Learned estimates of DFT results for materials that may not exist.

With ML-r2SCAN with hybrid band edges, we obtain for the Si/Al0.6B0.4O1.5 interface (remark: a learned potential made the glass; this method failed a lab check) an electron barrier of 2.17 eV.

With ML-r2SCAN+U, we obtain for CsMn2AlV2F12 in P312 a mean electron effective mass of 0.59 m_e.

Calculations on amorphous germanium aluminum lanthanum oxide (Al/(Ge+Al+La) = 0.13, La/(Ge+Al+La) = 0.05) with ML-r2SCAN with HSE06's shift (remark: a learned potential made the glass; this method failed a lab check) yield a predicted Tauc gap of 4.77 eV.

With ML-r²SCAN, we obtain for monoclinic HoMoO4F in P2_1/c a bulk modulus of 96 GPa.

Calculations on a stack with a mixed oxide of aluminum (50%) and lanthanum (50%) between amorphous SiO2 and amorphous HfO2 with ML-r²SCAN (remark: a learned potential made the glass; this method failed a lab check; the HfO2 is largely crystalline) yield a threshold shift of -0.351 V.

Calculations on amorphous Fe–Co–B (49 at.% Fe, 14 at.% Co and 37 at.% B) with ML-r²SCAN (remark: a learned potential made the glass) yield a density of 7.17 g/cm³.

With ML-r²SCAN, we obtain for orthorhombic Mg2Zr3Ge4 in Pnma a shear modulus of 60 GPa.

Calculations on the (041) surface of V4Ga2N in Pbam with ML-r²SCAN yield a surface energy of 2.14 J/m2.

Calculations on cubic Ru3Pd in Pm-3n with ML-r²SCAN yield a plasma frequency of 6.00 eV.

Calculations on orthorhombic K3MoO4 in Pmn2_1 with ML-r2SCAN+U+rVV10 yield a predicted band gap of 1.27 eV.

With ML-r2SCAN+rVV10, we obtain for ML Bi2Se3/PdTe2 a unrelaxed work of separation of 0.30 J/m².

With ML-r2SCAN+rVV10, we obtain for monoclinic Y4N2Te2O in C2/m a mean electron effective mass of 0.84 m_e.

With ML-r2SCAN+rVV10 with HSE06 band edges, we obtain for ML PtTe2/Ni(110) (remark: this method failed a lab check) an electron barrier of 0.99 eV.

With ML-r2SCAN+rVV10, we obtain for NiAl(110)/ZnF2(110) (rutile type) (remark: this method failed a lab check) a work of separation of 0.74 J/m².

Calculations on the InAs0.1875P0.8125–Cd0.5625Mg0.4375S0.0625Se0.9375 heterointerface on a (001) InP substrate with ML-HSE06 + spin-orbit coupling (remark: this method failed a lab check) yield a hole barrier from the first layer into the second of 0.83 eV.

Calculations on a stack with a mixed oxide of cesium (50%) and vanadium (50%) between amorphous SiO2 and amorphous HfO2 with ML-r²SCAN (remark: a learned potential made the glass; this method failed a lab check; the HfO2 is largely crystalline) yield a threshold shift of -1.273 V.

With ML-r²SCAN, we obtain for amorphous Si-Ti-O-N (cation ratio Si:Ti = 65:35, N/(N+O) = 0.08) (remark: a learned potential made the glass) a formation energy of -2.77 eV/atom.

With ML-r2SCAN on a learned potential's paths, we obtain for O_{i} migration in orthorhombic Sr2Ca3O5 in Cmmm (ion charge: -2, path: the easiest) a migration barrier of 0.71 eV.

With ML-HSE06 + spin-orbit coupling, we obtain for the InAs0.9375Sb0.0625–In0.8125Al0.1875As heterointerface on a (001) GaSb substrate (remark: this method failed a lab check) an electron barrier from the first layer into the second of 0.25 eV.

Calculations on tetragonal Be3PdTe4 in P-4m2 with ML-r2SCAN+rVV10 yield a hole mass of 0.56 m_e.

With ML-r2SCAN+rVV10, we obtain for SrAgBiO3 in P21/m a mean electron effective mass of 0.88 m_e.

Calculations on monoclinic ScTi4Se8 in C2 with ML-r2SCAN, quasi-harmonic to first order yield a mean linear thermal expansion at 300 K by r2SCAN of 11.9 10⁻⁶/K.

Calculations on a (110) slab of tetragonal Nb5Zn4Sn4 in I4mm with ML-r²SCAN yield a work function of 4.34 eV.

Calculations on the β-Al0.75In0.5Ga0.75O3–β-AlIn0.5Ga0.5O3 heterointerface on a (010) β-Ga2O3 substrate with an ML model of a dielectric-dependent hybrid + spin-orbit coupling (remark: this method failed a lab check) yield an electron barrier from the first layer into the second of 0.08 eV.